Machine-learning estimates, not calculations

- zircon, ZrSiO4, complex of niobium in place of one silicon atom and phosphorus replacing a silicon atom: surrogate HSE06 (remark: shallow levels aren't counted) transition level above valence band (+1/0) 5.15 eV
- diamond cubic Si (Fd-3m), B on Si's site next to interstitial N: ML-predicted HSE06 pair binding energy for a Fermi level at the valence band's top 1.24 eV
- beta-Si3N4, nearest-neighbor pair of the Si vacancy and In substituting for Si: surrogate HSE06 neutral complex dissociation energy 1.59 eV
- zinc-blende SiGe, Mn atom occupying a Ge site next to a Na interstitial, an ordered alloy: estimated HSE06 (remark: shallow levels aren't counted) +1/0 level relative to the VBM 0.43 eV
- beta-Ga2O3, Ge occupying one Ga site and Fe at an interstitial site on neighbouring sites: ML-estimated HSE06 binding energy associated with Ge_Ga(+1) + Fe_i(+1) → Ge_Ga–Fe_i(+2) -0.51 eV
- Y3Al5O12 (Ia-3d), Ni on interstitial sites carrying total charge +1, garnet: ML-estimated r2SCAN energy barrier for diffusion (excluding formation) 0.5 eV
- α-GaN, arsenic at a nitrogen site next to nitrogen in place of one gallium atom: surrogate HSE06 (remark: shallow levels aren't counted) transition level for +1/0 relative to the VBM 1.66 eV
- 4H-SiC (P63mc), one Y atom in place of a host Si atom paired with one As atom in place of a host Si atom at nearest-neighbour distance: ML-predicted HSE06 (remark: shallow levels aren't counted) +1/0 charge-state transition energy above the VBM 0.44 eV
- θ-Al2O3, nearest-neighbor pair of a missing aluminum atom and carbon at an oxygen site: estimated HSE06 (remark: shallow levels aren't counted) depth of the -3/-4 level below the CBM 1.16 eV
- monoclinic HfO2, interstitial Fe next to interstitial O: surrogate HSE06 binding energy associated with Fe_i(+3) + O_i(0) → Fe_i–O_i(+3) 0.32 eV
- diamond, Sr(C) diffusing via V(C) in the +2 charge state: ML-predicted r2SCAN energy barrier for diffusion (excluding formation) 8.4 eV
- wurtzite AlN, Cl_N-Y_Al complex: ML-HSE06 neutral-state association energy 0.4 eV
- rutile SnO2 (P42/mnm), complex of the Be_Sn substitutional defect and Na on the Sn sublattice at nearest-neighbour separation: ML-predicted HSE06 energy released by the reaction Be_Sn(0) + Na_Sn(-1) → Be_Sn–Na_Sn(-1) 1.93 eV
- hafnon, HfSiO4, carbon replacing a silicon atom paired with substitutional lanthanum on the silicon sublattice: ML-predicted HSE06 energy gain upon C_Si(0) + La_Si(-1) → C_Si–La_Si(-1) 0.91 eV
- Hf0.5Zr0.5O2 in hafnia's polar orthorhombic form, with Hf and Zr in alternate (001) planes, Sc on Hf's site next to interstitial O: estimated HSE06 (remark: shallow levels aren't counted) location of ε(-1/-3) above the valence band edge 2.46 eV
- zinc-blende GaAs, Nb at a Ga site next to Zn on the Ga site: estimated HSE06 binding energy (positive if they attract) (Nb_Ga(+2) + Zn_Ga(-1) → Nb_Ga–Zn_Ga(+1)) 0.57 eV